Approximate values: calculated results with some random noise added.

Note that the approximate HSE migration barrier in the (0 0 1) plane for interstitial Ru (Ru_i) diffusion in tetragonal SnO (P4/nmm, #129, tetragonal, +1 charge state, unpaired electrons: 1) (remark: The search reached its limit of time before it had tried every likely hop, so a lower path is likelier than usual) is 0.6 eV.
For P substituting for Si in plane 5 (site 1, 4 Si neighbors) at the a-Co0.50Si0.50/Si interface, sample 1, the approximate r2SCAN (Ansatz, unrelaxed, k points: 4) electron SBH shift is -0.64 eV.
Approximate r2SCAN+rVV10 with HSE06 band edges puts the hole barrier height for α-W(110) deposited on orthorhombic YF3(010) (remark: this method failed a lab check: a barrier's change between two metals on one substrate) at about 6.8 eV.
Method: approximate r2SCAN (VASP, relaxed, k points: 4, spin orbit: False); property: E_seg (bulk → site); structure: the S dopant occupying void site 3, surrounded by 1 Hf and 5 Si atoms, in the film of amorphous-Hf0.50Si0.50-on-Si contact sample 4; value: -2.98 eV.
The short answer is that the approximate r²SCAN minimum energy found with respect to the nearest pair for charge +4 and defect–defect distance 5.03 Å for the vacancy-vacancy pair (VO–VO) in monoclinic ZrO2 (P21/c, #14) is about 0.05 eV.
In the case of Si on Zr's site next to a vacancy of O in monoclinic ZrO2 (P21/c), the association energy (isolated defects minus complex) for (Si_Zr–V_O)[1-] from Si_Zr[1-] + V_O[0] from approximate PBE0 is about 0.9 eV.
For the upper limit of the migration energy for three-dimensional diffusion of V_Sn-mediated Nb_Sn diffusion in tetragonal SnO2 (P42/mnm, #136, rutile, -3 charge state), approximate r²SCAN yields about 4.40 eV.
At the approximate r²SCAN level, the upper limit of the migration energy for three-dimensional diffusion for interstitial Cl (Cl_i) diffusion in tetragonal GeO2 (P42/mnm, #136, rutile, +1 charge state) is about 1.25 eV.
Note that the approximate r2SCAN+rVV10 with HSE06 band edges valence band discontinuity ΔEv (positive if higher in the bottom layer) for Mo0.75W0.25S2 on ZrS2 (remark: this method failed a lab check: barrier for holes) is about -0.2 eV.
